Surrogate-model predictions for real and hypothetical materials

Mg at the In position (Mg_In) in monoclinic Ra2InTaO6 (space group C2/m, No. 12) (at the defect's most favorable μ limit) was studied in ML-r2SCAN with HSE06 band edges (remark: further charges may be stable), where its formation energy with the Fermi level at midgap equals -0.90 eV.

Within ML-r2SCAN+rVV10 with HSE06 band edges, Ti vacancy in K2Cu2TiTe4 (space group P42/mcm) (in the growth that favours it most) (remark: further charges may be stable) is found to have a formation energy with the Fermi level at midgap of 1.23 eV.

Within ML-r2SCAN with HSE06 band edges, the N vacancy (V_N) in tetragonal Li8N2Po (space group I4_1md, No. 109) (at the defect's most favorable μ limit) (remark: further charges may be stable) is found to have a formation energy with the Fermi level at midgap of 0.71 eV.

Within ML-r2SCAN+rVV10 with HSE06 band edges, antisite S on the Bi sublattice (S_Bi) in orthorhombic BiAsS3 (space group Pnma, No. 62) (at the defect's most favorable μ limit) (remark: further charges may be stable) is found to have a formation energy with the Fermi level at midgap of 0.85 eV.

B at the Si position (B_Si) in triclinic Ge3Si13 (space group P1, No. 1) was studied in an ML model of the study of a defect (r2SCAN, against HSE06's band edges) (remark: further charges may be stable), where its defect formation enthalpy at mid-gap EF under the growth conditions most favourable to the defect equals 0.69 eV.

Within ML-r2SCAN with HSE06 band edges, an O interstitial (O_i) in monoclinic Zn3O(MoO4)2 (space group P2_1/m, No. 11) (at the defect's most favorable μ limit) (remark: further charges may be stable) is found to have a formation energy with the Fermi level at midgap of 2.45 eV.

Within ML-r2SCAN+rVV10 with HSE06 band edges, Al on Mg's site in MgZnSe2 (space group Pmn21) (in the growth that favours it most) (remark: further charges may be stable) is found to have a formation energy with the Fermi level at midgap of -0.37 eV.

Within an ML model of the study of a defect (r2SCAN+rVV10, against HSE06's band edges), an interstitial H atom (H_i) in orthorhombic InAl4Sb5 (space group Cmc2_1, No. 36) (remark: further charges may be stable) is found to have a defect formation enthalpy at mid-gap EF under the growth conditions most favourable to the defect of 1.47 eV.

N at the O position (N_O) in orthorhombic tungstia (space group Pbcm, No. 57) was studied in an ML model of the study of a defect (r2SCAN, against HSE06's band edges) (remark: further charges may be stable), where its defect formation enthalpy at mid-gap EF under the growth conditions most favourable to the defect equals 3.07 eV.

Within ML-r2SCAN with HSE06 band edges, interstitial O in Sc2MoO6 (space group Pbca) (in the growth that favours it most) (remark: further charges may be stable) is found to have a formation energy with the Fermi level at midgap of 2.72 eV.

Within ML-r2SCAN+rVV10 with HSE06 band edges, As on Se's site in Cd8Te7Se (space group F-43m) (in the growth that favours it most) (remark: further charges may be stable) is found to have a formation energy with the Fermi level at midgap of 0.44 eV.

Gd at the Ba position (Gd_Ba) in cubic baria (space group Fm-3m, No. 225) (at the defect's most favorable μ limit) was studied in ML-r2SCAN with HSE06 band edges (remark: further charges may be stable), where its formation energy with the Fermi level at midgap equals -1.83 eV.

Ba on Rb's site in RbHgScF6 (space group P312) (in the growth that favours it most) was studied in ML-r2SCAN with HSE06 band edges (remark: further charges may be stable), where its formation energy with the Fermi level at midgap equals -0.12 eV.

Within an ML model of the study of a defect (r2SCAN, against HSE06's band edges), Al on Zn's site in Zn2SiO4 (space group Pbca) (remark: further charges may be stable) is found to have a defect formation enthalpy at mid-gap EF under the growth conditions most favourable to the defect of -0.67 eV.

Within ML-r2SCAN with HSE06 band edges, antisite Ga on the Pb sublattice (Ga_Pb) in monoclinic BaGa2Pb2O8 (space group P2_1/c, No. 14) (at the defect's most favorable μ limit) (remark: further charges may be stable) is found to have a formation energy with the Fermi level at midgap of 1.55 eV.

Within ML-r2SCAN with HSE06 band edges, antisite Ag on the Au sublattice (Ag_Au) in monoclinic Nb4Ag9P2Au9S24 (space group Pm, No. 6) (at the defect's most favorable μ limit) (remark: further charges may be stable) is found to have a formation energy with the Fermi level at midgap of -0.05 eV.

Within an ML model of the study of a defect (r2SCAN, against HSE06's band edges, with one trapped carrier's self-interaction removed), Al at the Hf position (Al_Hf) in cubic Ca6HfO8 (space group Fm-3m, No. 225) (remark: further charges may be stable) is found to have a defect formation enthalpy at mid-gap EF under the growth conditions most favourable to the defect of 0.72 eV.

The Zn vacancy (V_Zn) in monoclinic BiZnO2Cl (space group P2_1/m, No. 11) (at the defect's most favorable μ limit) was studied in ML-r2SCAN with HSE06 band edges (remark: further charges may be stable), where its formation energy with the Fermi level at midgap equals 1.39 eV.

Within an ML model of the study of a defect (r2SCAN, against HSE06's band edges), an interstitial H atom (H_i) in orthorhombic Ra4In6O13 (space group Iba2, No. 45) (remark: further charges may be stable) is found to have a defect formation enthalpy at mid-gap EF under the growth conditions most favourable to the defect of -0.18 eV.

Within ML-r2SCAN with HSE06 band edges, Cl on S's site in Sc2S3 (space group C2/m) (in the growth that favours it most) (remark: further charges may be stable) is found to have a formation energy with the Fermi level at midgap of -0.56 eV.

Within ML-r2SCAN+rVV10 with HSE06 band edges, H on Ba's site in Ba6As4H12Pt5 (space group R3) (in the growth that favours it most) (remark: further charges may be stable) is found to have a formation energy with the Fermi level at midgap of 1.87 eV.

Within ML-r2SCAN with HSE06 band edges, F at the Te position (F_Te) in tetragonal HgZn3Te4 (space group I-42m, No. 121) (at the defect's most favorable μ limit) (remark: further charges may be stable) is found to have a formation energy with the Fermi level at midgap of 1.64 eV.

Within ML-r2SCAN with HSE06 band edges, N at the O position (N_O) in tetragonal Hf2SnSiO8 (space group I-42m, No. 121) (at the defect's most favorable μ limit) (remark: further charges may be stable) is found to have a formation energy with the Fermi level at midgap of 2.71 eV.

Fe at the Ag position (Fe_Ag) in triclinic Ag3Cu3P2S8 (space group P1, No. 1) was studied in an ML model of the study of a defect (r2SCAN, against HSE06's band edges) (remark: further charges may be stable), where its defect formation enthalpy at mid-gap EF under the growth conditions most favourable to the defect equals 1.04 eV.

Within ML-r2SCAN with HSE06 band edges, antisite Rb on the O sublattice (Rb_O) in monoclinic dirubidium rhodizonate (space group C2/m, No. 12) (at the defect's most favorable μ limit) (remark: further charges may be stable) is found to have a formation energy with the Fermi level at midgap of 2.94 eV.

Within an ML model of the study of a defect (r2SCAN+rVV10, against HSE06's band edges), an interstitial Cl atom (Cl_i) in monoclinic Cu2ZnGeTe3S (space group Cm, No. 8) (remark: further charges may be stable) is found to have a defect formation enthalpy at mid-gap EF under the growth conditions most favourable to the defect of 2.36 eV.

Li at the Sr position (Li_Sr) in monoclinic Sr2InRuS6 (space group P2_1/c, No. 14) (at the defect's most favorable μ limit) was studied in ML-r2SCAN with HSE06 band edges (remark: further charges may be stable), where its formation energy with the Fermi level at midgap equals 1.13 eV.

Within an ML model of the study of a defect (r2SCAN+rVV10, against HSE06's band edges), an interstitial H atom (H_i) in rhombohedral Mg2SnSe2I2 (space group R-3m, No. 166) (remark: further charges may be stable) is found to have a defect formation enthalpy at mid-gap EF under the growth conditions most favourable to the defect of 1.48 eV.

F at the O position (F_O) in 1:2 ordered perovskite barium magnesium tantalum oxide (at the defect's most favorable μ limit) was studied in ML-r2SCAN with HSE06 band edges (remark: further charges may be stable), where its formation energy with the Fermi level at midgap equals -1.03 eV.

Sr at the Na position (Sr_Na) in triclinic NaNiTmS3 (space group P-1, No. 2) (at the defect's most favorable μ limit) was studied in ML-r2SCAN with HSE06 band edges (remark: further charges may be stable), where its formation energy with the Fermi level at midgap equals 0.31 eV.

Antisite Ag on the Mg sublattice (Ag_Mg) in rhombohedral Li3Mg4Sc4AgSe12 (space group R3m, No. 160) (at the defect's most favorable μ limit) was studied in ML-r2SCAN with HSE06 band edges (remark: further charges may be stable), where its formation energy with the Fermi level at midgap equals -0.12 eV.

Within an ML model of the study of a defect (r2SCAN+rVV10, against HSE06's band edges), Te on I's site in HfI4 (space group C2/c) (remark: further charges may be stable) is found to have a defect formation enthalpy at mid-gap EF under the growth conditions most favourable to the defect of 0.97 eV.